* Fe(110)/1L-SnSe: ML-r2SCAN+rVV10 unrelaxed work of separation W_sep 3.10 J/m²
* Au(100)/1L-ZrS3: ML-r2SCAN+rVV10 unrelaxed work of separation W_sep 0.63 J/m²
* Ni(110)/1L-arsenene: ML-r2SCAN+rVV10 unrelaxed work of separation W_sep 2.94 J/m²
* Mo(110)/1L-WS2: ML-r2SCAN+rVV10 unrelaxed work of separation W_sep 1.61 J/m²
* NiSi2(110)/1L-GaS: ML-r2SCAN+rVV10 unrelaxed work of separation W_sep 0.31 J/m²
* RhTe2/1L-PdS2: ML-r2SCAN+rVV10 unrelaxed work of separation W_sep 0.32 J/m²
* RhTe2/1L-InSe: ML-r2SCAN+rVV10 unrelaxed work of separation W_sep 0.29 J/m²
* PtTe/1L-HfS2: ML-r2SCAN+rVV10 unrelaxed work of separation W_sep 0.28 J/m²
* CuZn(110)/1L-BiOCl: ML-r2SCAN+rVV10 unrelaxed work of separation W_sep 0.29 J/m²
* ZrTe2/1L-arsenene: ML-r2SCAN+rVV10 unrelaxed work of separation W_sep 0.24 J/m²
* Ag(110)/1L-WSi2N4: ML-r2SCAN+rVV10 unrelaxed work of separation W_sep 0.43 J/m²
* Td-WTe2/1L-PtTe2: ML-r2SCAN+rVV10 unrelaxed work of separation W_sep 0.27 J/m²
* Re(0001)/1L-SnS: ML-r2SCAN+rVV10 unrelaxed work of separation W_sep 2.66 J/m²
* AuIn2(111)/1L-GaS: ML-r2SCAN+rVV10 unrelaxed work of separation W_sep 0.28 J/m²
* Al(100)/1L-PtSe2: ML-r2SCAN+rVV10 unrelaxed work of separation W_sep 0.62 J/m²
* monolayer WSSe (S side down) on PtTe: ML-r2SCAN+rVV10 unrelaxed work of separation W_sep 0.33 J/m²
* ZrC(100)/1L-WSSe (Se side down): ML-r2SCAN+rVV10 unrelaxed work of separation W_sep 0.48 J/m²
* Pd(100)/1L-BiOI: ML-r2SCAN+rVV10 unrelaxed work of separation W_sep 1.08 J/m²
* Cu(111)/1L-arsenene: ML-r2SCAN+rVV10 unrelaxed work of separation W_sep 1.22 J/m²
* Re(0001)/1L-BiOI: ML-r2SCAN+rVV10 unrelaxed work of separation W_sep 0.72 J/m²
* monolayer phosphorene on TiN(110): ML-r2SCAN+rVV10 unrelaxed work of separation W_sep 2.02 J/m²
* Mo(111)/1L-GeS: ML-r2SCAN+rVV10 unrelaxed work of separation W_sep 4.55 J/m²
* RuAl(110)/1L-ZrS2: ML-r2SCAN+rVV10 unrelaxed work of separation W_sep 1.99 J/m²
* MoSi2(110)/1L-h-BN: ML-r2SCAN+rVV10 unrelaxed work of separation W_sep 0.36 J/m²